Machine-learning estimates for materials that may not exist (not calculations):

crystal; theory; remark; Schottky barrier Φ_n [eV]
YSb/β-Ga2O3 (-201); ML-r2SCAN with HSE06 band edges; this method failed a lab check; -0.07